a-AlGaS3 on top of 4H-SiC by ML-r²SCAN with hybrid band edges (remark: a learned potential made the glass; this method failed a lab check) => electron barrier 0.7 eV
a-Ti0.9Zn0.1O1.9 on top of 4H-SiC by ML-r²SCAN with hybrid band edges (remark: a learned potential made the glass; this method failed a lab check) => electron barrier -0.4 eV
a-ZrO2 on top of GaP by ML-r²SCAN with hybrid band edges (remark: a learned potential made the glass; this method failed a lab check) => electron barrier 0.9 eV
a-Ga0.7Al0.3O0.91N0.39 on top of Si by ML-r²SCAN with hybrid band edges (remark: a learned potential made the glass; this method failed a lab check) => electron barrier -0.2 eV